Estimated by a model fitted to DFT

Calculations on a face-centered cubic Au(111)/tetragonal MoB(001) junction with estimated r²SCAN+rVV10 yield a work of separation W$_{sep}$ of 2.73 J/m². Calculations on a cubic Fe(110)/orthorhombic GeF$_{2}$(101) junction with estimated r²SCAN+rVV10 (remark: this method failed a lab check: work of separation) yield a work of separation W$_{sep}$ of 1.48 J/m².